Estimates, from a fitted model

Columns: ML-estimated volume per atom [Å³ per atom]; ML-estimated thermal conductivity [W/(cm K)]; ML-estimated Young's modulus [GPa]; ML-estimated θ_D [kelvin]; ML-estimated temperature of fusion [kelvin]
Nb1.88Co0.12F5 [Im-3m]: 13.53, 0.0208, 78, 340, 1200
K5HgBrO3: 24.9, 0.0123, 32, 210, 991
YH4Se6ClO2: 19.06, 0.0086, 26, 190, 564
C3N9Cl8O4: 19.21, 0.0163, 11, 170, 242
gallium molybdate: 15.26, 0.0378, 68, 360, 1193
CsCu3V4O12: 13.11, 0.0195, 80, 360, 1310
PdTmAl [P-62m]: 19.17, 0.189, 90, 240, 1586
VH7Cs4B2O2F2: 17.25, 0.0083, 23, 190, 752
Sr3Cu2B2O8: 12.25, 0.0389, 110, 420, 1671
AlClF2 [P4_32_12]: 14.52, 0.055, 77, 470, 816
AlAsBr6: 33.9, 0.0064, 12, 120, 366
CdRb2Si2Se6 [P2_1/c]: 29.4, 0.0062, 27, 160, 959
AgH5Al3OClN: 12.65, 0.0177, 52, 370, 896
CoRbSb: 31.7, 0.0311, 28, 150, 981
Al3O8ScSr2: 14.02, 0.0239, 130, 500, 2022
Co2H6As3C2O11N: 11.08, 0.0161, 47, 350, 726